Estimated by a model fitted to DFT

formula & symmetry & case & theory & result \\
\hline
wurtzite GaN & - & Sr_Ga-H_i complex & ML-predicted HSE06 & binding energy, neutral complex from neutral partners 4.02 eV \\
α-Al2O3 & R-3c & lithium atom at an interstitial site beside hafnium replacing an aluminum atom & ML-HSE06 & binding energy (positive if they attract) (Hf_Al(+1) + Li_i(+1) → Hf_Al–Li_i(+2)) -0.34 eV \\